Surrogate-model predictions

With ML-r²SCAN+rVV10, we obtain for a film of SrSn(010) [Cmcm] on InGaZnO4(11-20) [R3m] (remark: this method failed a lab check: work of separation) a work of separation of 1.29 J/m².
Calculations on a film of Ru5Si3(110) [Pbam] on KMgH3(110) [Pm-3m] with ML-r²SCAN+rVV10 (remark: this method failed a lab check: work of separation) yield a work of separation of 2.24 J/m².
Calculations on a film of CaCO3(10-14) [R-3c] on KBrO3(11-20) [R3m] with ML-r²SCAN+rVV10 yield a work of separation of 0.53 J/m².
Calculations on a film of Co2MnSi(110) [Fm-3m] on Sb2S3(100) [Pnma] with ML-r²SCAN+rVV10 (remark: this method failed a lab check: work of separation) yield a work of separation of 1.71 J/m².
Calculations on a film of NbPd3(112) [I4/mmm] on Lu(10-10) [P63/mmc] with ML-r²SCAN+rVV10 yield a work of separation of 3.75 J/m².
With ML-r²SCAN+rVV10, we obtain for a film of YbIn(111) [Pm-3m] on SiC(110) [F-43m] (remark: this method failed a lab check: work of separation) a work of separation of 2.37 J/m².
Calculations on Pm-3m TiRu(100) on Pnma SnSe(100) with ML-r²SCAN+rVV10 (remark: this method failed a lab check: work of separation) yield a work of separation of 2.43 J/m².
Calculations on a film of InBi(102) [P4/nmm] on Pd3Sn(111) [Pm-3m] with ML-r²SCAN+rVV10 yield a work of separation of 1.65 J/m².
With ML-r²SCAN+rVV10, we obtain for the Hf(0001)/Ta2C(01−12) (anti-CdI2 structure) interface (remark: this method has passed no lab check, and failed one on pairs that react) a work of separation of 4.01 J/m².
With ML-r²SCAN+rVV10, we obtain for a film of Pt(100) [Fm-3m] on Co2AlSi2(11-20) [P-3m1] a work of separation of 4.64 J/m².
Calculations on a film of TbMg(110) [Pm-3m] on 4H SiC(10-10) with ML-r²SCAN+rVV10 (remark: this method failed a lab check: work of separation) yield a work of separation of 3.21 J/m².
Calculations on a film of NbAu2(10-10) [P6/mmm] on GaSb(110) [F-43m] with ML-r²SCAN+rVV10 (remark: this method failed a lab check: work of separation) yield a work of separation of 2.31 J/m².
With ML-r²SCAN+rVV10, we obtain for the Zr(0001)/W2C(101) (ζ-Fe2N structure) interface (remark: this method has passed no lab check, and failed one on pairs that react) a work of separation of 4.76 J/m².
Calculations on a film of LaCuO3(01-12) [R-3c] on SrHg(100) [Pm-3m] with ML-r²SCAN+rVV10 yield a work of separation of 5.35 J/m².
With ML-r²SCAN+rVV10, we obtain for a film of Cu(100) [Fm-3m] on Nb3Al2C(100) [P4132] a work of separation of 3.5 J/m².
Calculations on a film of Mo3Ge(100) [Pm-3n] on ThN(100) [Fm-3m] with ML-r²SCAN+rVV10 yield a work of separation of 3.07 J/m².
With ML-r²SCAN+rVV10, we obtain for a film of KCl(100) [Fm-3m] on RbO(001) [Immm] a work of separation of 0.16 J/m².
Calculations on a film of RuAl(100) [Pm-3m] on Pd7Se2(10-1) [P21/c] with ML-r²SCAN+rVV10 yield a work of separation of 3.93 J/m².
With ML-r²SCAN+rVV10, we obtain for a film of Cu2SiS3(010) [Cc] on HfO2(100) [P42/nmc] a work of separation of 1.64 J/m².
Calculations on a film of LuMg(110) [Pm-3m] on TiSi2(010) [Fddd] with ML-r²SCAN+rVV10 yield a work of separation of 2.61 J/m².
Calculations on a film of GaP(110) [F-43m] on Si3Ge(110) [P-4m2] [diamond structure (100)] with ML-r²SCAN+rVV10 yield a work of separation of 1.83 J/m².
With ML-r²SCAN+rVV10, we obtain for a film of NiSi(001) [Pnma] on ZrTe(11-20) [P-6m2] a work of separation of 1.94 J/m².
With ML-r²SCAN+rVV10, we obtain for a film of ZrSi(010) [Cmcm] on Ti2O(10-10) [P-3m1] a work of separation of 3.87 J/m².
Calculations on Im-3m Ir3Ge7(110) on Fd-3m C(110) with ML-r²SCAN+rVV10 (remark: this method failed a lab check: work of separation) yield a work of separation of 3.17 J/m².